Estimates for ideal, clean interfaces

Pnma PdGe(111)/P6$_3$/mmc Nb$_2$GaC(0001) interface; ML-estimated r²SCAN+rVV10; work of separation 4.12 J/m²
Cmcm CaTi$_2$O$_4$(001)/Fm$\bar{3}$m Pb(111) interface; ML-estimated r²SCAN+rVV10; work of separation 1.06 J/m²
P6$_3$/mmc Mo$_2$GaC(0001)/Cmcm CaSO$_4$(001) interface; ML-estimated r²SCAN+rVV10 (remark: this method failed a lab check: work of separation); work of separation 0.81 J/m²
I$\bar{4}$2d CuGaSe$_2$(103)/Pnma Sr$_2$Sn(100) interface; ML-estimated r²SCAN+rVV10; work of separation 1.45 J/m²
Fm$\bar{3}$m Pt(100)/Pm$\bar{3}$m ScAl$_3$(100) interface; ML-estimated r²SCAN+rVV10; work of separation 6.44 J/m²
Ca(001)/Ti-terminated Ti$_2$AlC(0001); ML-estimated r²SCAN+rVV10 (remark: this method has passed no lab check, and failed one on pairs that react); work of separation 2.06 J/m²
Im$\bar{3}$m W(111)/P6$_3$/mmc SrAgP(0001) interface; ML-estimated r²SCAN+rVV10 (remark: this method failed a lab check: work of separation); work of separation 3.36 J/m²
Fm$\bar{3}$m SrF$_2$(111)/R$\bar{3}$c Cr$_2$O$_3$(0001) interface; ML-estimated r²SCAN+rVV10; work of separation 0.91 J/m²